Estimates from a network trained on simulations for possibly hypothetical materials (not simulated directly).

When amorphous 56.5ZrO2·30.5TiO2·11.3Ta2O5·1.7Lu2O3 is calculated with ML-r2SCAN+rVV10 (remark: a learned potential made the glass), the Young's modulus is 124 GPa.

We ran ML-r2SCAN+rVV10 on the neutral point defect V_As in ordered GaSb0.25As0.75 (P-43m) (As-rich) and found that its formation energy is 3.44 eV.

We ran ML-r2SCAN+rVV10 on C8H16Br4S2Te (P21/c) and found that its shear modulus is 5.9 GPa.

When the a-Nb2Ba2O7–4H-SiC interface is calculated with ML-r2SCAN with hybrid band edges (remark: a learned potential made the glass; this method failed a lab check), the electron barrier is 0.02 eV.